These calculated values have been blurred a little, so none is exact

Compound & Space group & Case & Method & Result \\
\hline
HfZrO4 & Pc & Al_Hf-Mg_Hf pair, an ordered alloy & approximate HSE06 & energy lowering upon pairing, Al_Hf(-1) + Mg_Hf(-2) → Al_Hf–Mg_Hf(-3) -0.38 eV \\
α-quartz SiO2 & - & Sn on Si's site next to Zr on Si's site & approximate HSE06 & binding energy with pair and constituents neutral -0.23 eV \\